Estimates, from a fitted model

ML-estimated Debye θ [kelvins]
Ir3La2Si5: 334
Re3Ge6.35Ga0.65: 422
YNiSi2 (Cmcm): 475
Nb0.5Ru1.5: 431
YPd2Ge: 227
GaC6: 598
LuNi: 231
AgKTe3Zr: 151
BiK: 127
LaZn3P: 318
GeSbY: 292
TaTiZr: 183
CaNiSn: 280
BaCaMgP2: 331
Co1.41Fe0.59CrGa: 397
AsNa3Ni2S6: 273